Machine-learning estimates, not calculations

monoclinic hafnia, pair made of Hf-site Sr and Na at an interstitial site; ML-predicted HSE06; binding energy for Sr_Hf′′ + Na_i^{•} ⇌ (Sr_Hf-Na_i)′ (energy cost of separating the pair) 0.66 eV